Machine-learning estimates, not calculations

| crystal | symmetry | system | method | remark | charge-state transition level (2+/1+) referenced to the VBM [eV] |
|---|---|---|---|---|---|
| α-Al2O3 | R-3c | Ba on Al's site next to F on O's site | ML-predicted HSE06 | shallow levels aren't counted | 0.82 |